# Output of a DFT surrogate (not simulated directly)

crystal; space group; case; theory; total energy change on exchanging the positions of two nearby atoms [eV]
CaYAgS3; C2/m; Y and Ag on each other's sites, charge: 0; ML-r²SCAN; 1.48